{"compound": "KInH₂", "space_group": "Pnma", "method": "ML-r²SCAN", "remark": "without LO-TO splitting", "maximum zone-center phonon frequency (no LO-TO splitting) [cm^-1]": 1584}
{"compound": "amorphous TiO₂-GeO₂-TeO₂-Nb₂O₅ (38.8 mol% GeO₂, 18.4 mol% TeO₂ and 2 mol% Nb₂O₅, balance TiO₂)", "method": "ML-r2SCAN+rVV10", "remark": "a learned potential made the glass", "ρ [g/cm3]": 4.2}
{"compound": "amorphous Ge₂₄S₆₁Sb₁₅", "method": "ML-r2SCAN+D3", "remark": "a learned potential made the glass", "E_form [eV per atom]": -0.2}
{"compound": "Ca₂AuSb", "space_group": "Amm2", "method": "ML-HSE", "estimated band gap Eg [eV]": 0.0}